Approximate values: calculated results with some random noise added.

If approximate r2SCAN+rVV10 with HSE06 band edges is used for sillenite Bi₁₂GeO₂₀ (110)/cubic Dy₂O₃ (110) (remark: 4f levels left out), the resulting valence band lineup (Bi₁₂GeO₂₀ measured from Dy₂O₃) is 0.46 eV.
Here the valence band lineup (GaN measured from In₀.₁₂₅Ga₀.₈₇₅N) for GaN/In0.125Ga0.875N on GaN(10−10) (remark: this method failed a lab check: barrier for holes) is given by approximate HSE06 with spin–orbit coupling as about -0.3 eV.
The value we adopt for the approximate HSE06 E_b (energy released on pairing) for neutral pair from neutral constituents of a substitutional Be impurity at the Ga site next to a substitutional Te impurity at the Sb site (Be_{Ga}–Te_{Sb}) in GaSb (gallium antimonide) is 1.4 eV.
The site energy w.r.t. the main interface site (substitutional, 1st Ge atomic layer) obtained with approximate HSE06 for P in place of Ge at the interface of GaAs on Ge(110) (1.46×10¹⁴ per cm²) is about 0.0 eV.
For reference, the approximate r2SCAN W_sep (unrelaxed) for crystalline W₃Nb/HfSiO₄, with 2 O/nm² at the interface (remark: a learned potential made the glass) is about 1.68 J/m^2.
In approximate HSE06, the E_b (energy released on pairing) for neutral pair from neutral constituents associated with a substitutional O impurity at the N site next to a missing N atom (O_{N}–V_{N}) in BN (boron nitride) (F4̄3m) (remark: O_N–v_N can rearrange into a lower defect; v_N can rearrange into a lower defect) is about 3.6 eV.
When P for Si in plane 1 (site 1, with 4 Si as neighbours) at a contact of amorphous Ti0.33Si0.67 on Si, sample 3 is treated with approximate r2SCAN (Ansatz, unrelaxed, k points: 4), the change in n-type Schottky barrier height is about -0.2 eV.
Note that the approximate HSE06 ΔE (substituting for Ga in GaAs atomic layer 2, relative to the main interface site) for a substitutional Sn impurity (Al or Ga site) at the AlAs/GaAs(001) interface (1.56×10¹⁴ cm⁻²) is 0.00 eV.
Turning to a substitutional Cd impurity at the Ga site next to a substitutional Mg impurity at the Ga site (Cd_{Ga}–Mg_{Ga}) in GaN (gallium nitride), the approximate HSE06 transition level ε(0/-) measured from the VBM amounts to about 0.14 eV.
Applied to B substituting for Si in atomic layer 2 of the interface between amorphous Ti₀.₅₀Si₀.₅₀ and Si (site 2, coordinated by 1 Ti and 4 Si, sample 26), approximate r2SCAN (Ansatz, on VASP's structure) gives the energy change on segregation from the bulk as about -0.9 eV.
Approximate HSE06 predicts the E_b (energy released on pairing) for neutral pair from neutral constituents for a substitutional C impurity at the O site next to a H interstitial (C_{O}–Hᵢ) in monoclinic gallium oxide to be 1.27 eV.
Result for a substitutional F impurity at the O site next to a substitutional N impurity at the O site (F_{O}–N_{O}) in rutile germanium dioxide (P4₂/mnm), approximate r2SCAN level, lowest calculated energy vs. the NN pair (charge 0, separation 3.76 Å): 0.3 eV.
In this work, the conduction band lineup (Si₀.₈₇₅Sn₀.₁₂₅ measured from Si₀.₅Ge₀.₅) for the Si₀.₅Ge₀.₅/Si₀.₈₇₅Sn₀.₁₂₅ heterojunction on a (001) Si₀.₅Ge₀.₅ substrate at the approximate HSE06 with spin–orbit coupling level is about 0.05 eV.
The entry for a vacancy of O next to interstitial H in alpha-SnO (P4/nmm) (remark: the atom fills the vacancy) records the approximate HSE06 E_b (energy released on pairing) for neutral pair from neutral constituents as about 1.31 eV.
